Surrogate-model predictions

Formula; Method; Remark; Interface separation energy [J/m2]
R32 Ni3S2(01-12) on F-43m SiGe(110); estimated r2SCAN+rVV10; this method failed a lab check: work of separation; 2.8
Im-3m Fe(100) on P63/mmc Nb2AlC(10-10); estimated r2SCAN+rVV10; -; 2.83